These calculated values have been blurred a little, so none is exact

approximate HSE06 gives a nearest-neighbor pair of interstitial sodium and carbon on the oxygen site in α-quartz SiO2 a 0/-1 ionization level above the VBM of 4.43 eV.
approximate HSE06 gives the Ga_Al-Hf_Al pair in θ-Al2O3 a transition level above valence band (+1/-1) of 5.33 eV.
approximate HSE06 predicts that a Ge_Si substitution paired with a C_i interstitial in diamond cubic Si [Fd-3m] has a ε(+1/0) − E_V of 0.28 eV.
approximate HSE06 gives a nearest-neighbor pair of a N_O substitution and a Ga_Hf substitution in HfZrO4 [Pc] (an ordered alloy) (remark: Ga_Hf–N_O(+6) may not be converged; Ga_Hf–N_O(+4) has rearranged away from the named sites) a E(+6/+4) − E_VBM of 0.81 eV.